Estimated by a model fitted to DFT

1. monoclinic NbSb2 (001)/rhombohedral Ga2O3 (01-12) junction: ML-r2SCAN+rVV10 (remark: this method failed a lab check: work of separation) work of separation W_sep 2.47 J/m2
2. Pnma Cr3C(010) on Pm-3m VIr3(111): ML-r2SCAN+rVV10 work of separation W_sep 6.15 J/m2
3. monoclinic Te2O5 (001)/tetragonal Ag4SiO4 (110) junction: ML-r2SCAN+rVV10 work of separation W_sep 0.84 J/m2
4. P42/mnm MoO2(100) on Im-3m W(110): ML-r2SCAN+rVV10 work of separation W_sep 3.06 J/m2
5. P-3m1 Ni2In3(10-10) on P4mm BaTiO3(110): ML-r2SCAN+rVV10 (remark: this method failed a lab check: work of separation) work of separation W_sep 0.91 J/m2
6. P4/mbm YB4(100) on Fm-3m HoAs(100): ML-r2SCAN+rVV10 work of separation W_sep 1.49 J/m2
7. rhombohedral BaSnF6 (11-20)/tetragonal HfO2 (001) junction: ML-r2SCAN+rVV10 work of separation W_sep 1.43 J/m2
8. anti-anatase-type Mo2N (101) with a Ce (111) overlayer: ML-r2SCAN+rVV10 (remark: this method has passed no lab check, and failed one on pairs that react) work of separation W_sep 3.71 J/m2
9. fcc Cu (100)/cubic ScPtSb (110) junction: ML-r2SCAN+rVV10 (remark: this method failed a lab check: work of separation) work of separation W_sep 2.57 J/m2
10. cubic YPt3 (110)/γ-AgI (110) junction: ML-r2SCAN+rVV10 (remark: this method failed a lab check: work of separation) work of separation W_sep 1.62 J/m2
11. I41/amd WB(001) on P-43m Cu3NbSe4(110): ML-r2SCAN+rVV10 (remark: this method failed a lab check: work of separation) work of separation W_sep 1.11 J/m2
12. L10 NbIr (101)/fcc Al (100) junction: ML-r2SCAN+rVV10 work of separation W_sep 3.71 J/m2